Crystal	Method	Remark	Electron barrier [eV]
hexagonal Ti (10-11) deposited on rhombohedral Ba3Nb2O8 (01-12)	ML-r2SCAN+rVV10 with HSE06 band edges	this method failed a lab check	1.32
cubic Pd (111) deposited on cubic ErNiSb (110)	ML-r2SCAN+rVV10 with HSE06 band edges	this method failed a lab check; 4f levels left out	0.21